Estimated by a model fitted to DFT

monoclinic HfO2 (space group P21/c), cobalt–vacancy defect pair (Co_i–v_O) / ML-predicted HSE06 (remark: shallow levels aren't counted) / transition level below conduction band (-2/-3): 0.06 eV